Task: estimate the ML-r²SCAN+rVV10 with HSE06 band edges result for a selenium antisite on the cadmium site in Ga2Cd3Zn4Se10 in C2/c (in the growth limit that most favours this defect) (remark: further charges may be stable).
Answer: formation energy ΔE_f with the Fermi level at the center of the bandgap 1.41 eV

Task: estimate the ML-r²SCAN with HSE06 band edges result for bromine replacing oxygen in copper(I) aluminate (CuAlO2) in R-3m (in the growth limit that most favours this defect) (remark: further charges may be stable).
Answer: formation energy ΔE_f with the Fermi level at the center of the bandgap 5.36 eV

Task: estimate the ML model of the study of a defect (r²SCAN, against HSE06's band edges) result for Br on O's site in Al2O3 in Pbcn (remark: further charges may be stable).
Answer: E_form (mid-gap Fermi level, growth conditions favoring the defect) 4.48 eV

Q: What does ML-r²SCAN with HSE06 band edges give for Ga on Ti's site in PbTi3O7 in P21/m (in the growth that favours it most) (remark: further charges may be stable)?
A: The formation energy ΔE_f with the Fermi level at the center of the bandgap is 0.14 eV.